Formula, Symmetry, Method, mh* [m_0]
Cd2Sn2SbAs3, "C2, #5", ML-r2SCAN+rVV10, 0.33
C6H6B2S5, P-1, ML-r2SCAN+rVV10, 4.2